{"compound": "tetragonal CaHBr(001)/rhombohedral Ba2NF(10-11) interface", "method": "ML-r2SCAN+rVV10", "remark": "this method failed a lab check", "work of separation [J/m2]": 0.25}
{"compound": "tetragonal FePt(001)/orthorhombic KAs(001) interface", "method": "ML-r2SCAN+rVV10", "remark": "this method failed a lab check", "work of separation [J/m2]": 1.02}
{"compound": "Fd-3m La2Zr2O7(110) on Im-3m Fe(100)", "method": "ML-r2SCAN+rVV10", "remark": "this method failed a lab check", "work of separation [J/m2]": 1.21}
{"compound": "hexagonal Tm(10-10)/LiAs2(100) [Pa-3] interface", "method": "ML-r2SCAN+rVV10", "remark": "this method failed a lab check", "work of separation [J/m2]": 3.22}
{"compound": "hexagonal LaBr3(10-10)/tetragonal ZnF2(101) interface", "method": "ML-r2SCAN+rVV10", "remark": "this method failed a lab check", "work of separation [J/m2]": 0.40}
{"compound": "I-42d ZnCN2(110) on P-43m Cu3TaS4(110)", "method": "ML-r2SCAN+rVV10", "remark": "this method failed a lab check", "work of separation [J/m2]": 0.66}
{"compound": "cubic Ag(111)/cubic SrPd2(100) interface", "method": "ML-r2SCAN+rVV10", "remark": "this method failed a lab check", "work of separation [J/m2]": 2.10}
{"compound": "P4/mmm MnPt(101) on Pm-3m LaAlO3(110), fit 2", "method": "ML-r2SCAN+rVV10", "remark": "this method failed a lab check", "work of separation [J/m2]": 1.49}
{"compound": "Pnma Sr3GeO(100) on Pm-3m FeNi3(110)", "method": "ML-r2SCAN+rVV10", "remark": "this method failed a lab check", "work of separation [J/m2]": 1.99}
{"compound": "cubic RbMnF3(100)/hexagonal YCuO2(11-20) interface", "method": "ML-r2SCAN+rVV10", "remark": "this method failed a lab check", "work of separation [J/m2]": 1.29}
{"compound": "cubic Ir(111)/rhombohedral ZnPtF6(01-12) interface, fit 2", "method": "ML-r2SCAN+rVV10", "remark": "this method failed a lab check", "work of separation [J/m2]": 0.83}
{"compound": "tetragonal MgGeAs2(100)/orthorhombic PbCl2(100) interface", "method": "ML-r2SCAN+rVV10", "remark": "this method failed a lab check", "work of separation [J/m2]": 0.72}
{"compound": "hexagonal Zr(10-11)/tetragonal Tm2O2S(103) interface", "method": "ML-r2SCAN+rVV10", "remark": "this method failed a lab check", "work of separation [J/m2]": 1.94}
{"compound": "cubic YAg(100)/rhombohedral CuAlO2(01-12) interface", "method": "ML-r2SCAN+rVV10", "remark": "this method failed a lab check", "work of separation [J/m2]": 1.89}
{"compound": "Fm-3m CsF(100) on F-43m LuNiSb(100), fit 3", "method": "ML-r2SCAN+rVV10", "remark": "this method failed a lab check", "work of separation [J/m2]": 0.78}
{"compound": "cubic LaZn(100)/SiC(110) [F-43m] interface", "method": "ML-r2SCAN+rVV10", "remark": "this method failed a lab check", "work of separation [J/m2]": 3.05}
{"compound": "orthorhombic CaNb2O4(100)/orthorhombic NiGe(001) interface", "method": "ML-r2SCAN+rVV10", "remark": "this method failed a lab check", "work of separation [J/m2]": 1.52}
{"compound": "P42/mnm MgF2(100) on Fm-3m Rb2Se(111)", "method": "ML-r2SCAN+rVV10", "remark": "this method failed a lab check", "work of separation [J/m2]": 0.16}
{"compound": "tetragonal Cu2CdSnTe4(101)/orthorhombic Ag2BaSnSe4(010) interface", "method": "ML-r2SCAN+rVV10", "remark": "this method failed a lab check", "work of separation [J/m2]": 0.53}
{"compound": "tetragonal MnPd(001)/tetragonal AlInP2(112) [zincblende (110)] interface", "method": "ML-r2SCAN+rVV10", "remark": "this method failed a lab check", "work of separation [J/m2]": 2.06}
{"compound": "P21/m Nb2Se3(10-1) on Fm-3m SrSe(100)", "method": "ML-r2SCAN+rVV10", "remark": "this method failed a lab check", "work of separation [J/m2]": 0.41}
{"compound": "GaSe(0001) [P63/mmc]/HgCN2(110) [I-42d] interface", "method": "ML-r2SCAN+rVV10", "remark": "this method failed a lab check", "work of separation [J/m2]": 0.28}
{"compound": "Pnnm NiSb2(101) on Pn-3m SiC2N4(100)", "method": "ML-r2SCAN+rVV10", "remark": "this method failed a lab check", "work of separation [J/m2]": 0.74}
{"compound": "Pbcn Mo2C(101) on Pnma ScAlO3(100)", "method": "ML-r2SCAN+rVV10", "remark": "this method failed a lab check", "work of separation [J/m2]": 2.04}